Surrogate-model predictions

formula	symmetry	system	functional	remark	result
diamond cubic Si	Fd-3m	substitutional Co on the Si site and Be at a site normally held by Si on neighbouring sites	ML-predicted HSE06	shallow levels aren't counted	-1/-2 ionization level above the VBM 1.13 eV
2H-MoS2	P63/mmc	sodium substituting for molybdenum next to substitutional oxygen on the sulfur sublattice	ML-estimated HSE06	shallow levels aren't counted	transition level above valence band (-2/-3) 1.06 eV
sinoite (Si2N2O)	-	As_Si-B_Si pair	ML-HSE06	shallow levels aren't counted	(0/-2) level measured from the valence band maximum 4.5 eV
diamond-cubic Ge	Fd-3m	Sb substituting for Ge next to the C_Ge substitutional defect	surrogate HSE06	shallow levels aren't counted	transition level above valence band (0/-1) 0.67 eV
α-quartz SiO2	-	H_i-Li_i pair	estimated HSE06	shallow levels aren't counted	+2/0 level relative to the VBM 3.59 eV
beta-Ga2O3	C2/m	first-neighbour pair formed by Zr substituting for Ga and one La atom in place of a host Ga atom	ML-predicted HSE06	shallow levels aren't counted	energy of the +2/+1 transition above the valence band top 0.32 eV
rutile SnO2	P42/mnm	substitutional Te on the O site in the first coordination shell of a single In atom replacing Sn	ML-predicted HSE06	shallow levels aren't counted	position of the +3/+1 level above the VBM 1.17 eV
polar orthorhombic HfO2	Pca21	single La atom replacing Hf directly beside Cr at an interstitial site	estimated HSE06	shallow levels aren't counted	ε(+1/0) − E_V 3.18 eV